Surrogate-model predictions for real and hypothetical materials (not first-principles results):

Al₃Zn₂Ga₂FeO₁₁ (R3̄m), absolute temperature 300 K by ML-r2SCAN => κ_ph ∥ c 19.5 W m-1 K-1
LaCo₂Sn (Fm3̄m) by ML-r2SCAN => interband imaginary permittivity ε″ at 0.5 eV 30.9